These calculated values have been blurred a little, so none is exact.

Q: What is the approximate r2SCAN+rVV10 with HSE06 band edges hole barrier from the lower sheet into the upper for the 2D heterostructure PtTeS/MoTe₂ (remark: unreliable, as it has next to no gap; this method failed a lab check: barrier for holes)? A: about 1.2 eV.
The approximate HSE06 result for the segregation energy (from the interior of Si0.75Ge0.25) of H as an interstitial at the interface of Si on Si0.75Ge0.25(001) (1.66×10¹⁴ per cm²) (remark: the alloy is an ordered stand-in) is about -0.01 eV.
Using approximate r2SCAN, we find that the segregation energy (from the interior of Si) for a substitutional Pb impurity (Ge or Si site) at the Ge-on-Si(110) interface (areal density 1.59 × 10¹⁴ cm⁻²) is 0.0 eV.
The table lists the approximate r2SCAN with HSE06 band edges hole barrier for TaSi2 on InGaAs2(001) (remark: this method failed a lab check: a barrier's change between two contacts on one III–V crystal; this method failed a lab check: a barrier's change between two nitrides or other such compounds on Si or Ge) as 0.47 eV.
For Ca on La's site next to interstitial H in rhombohedral LaAlO3 (R-3c), approximate HSE06 gives the binding energy (positive if they attract) (Fermi level at the conduction band's bottom) as -0.14 eV.
Going by approximate r2SCAN, the upper bound on the migration barrier (in all three dimensions) for Ge migration by the interstitial mechanism in InGaAs2 (P-4m2, ordered zinc-blende, charge +2) should be 1.20 eV.
The approximate HSE06 data give the conduction band offset (Si0.75Ge0.25 less Si) for the Si₀.₇₅Ge₀.₂₅/Si(001) heterointerface (remark: the alloy is an ordered stand-in) as -0.02 eV.
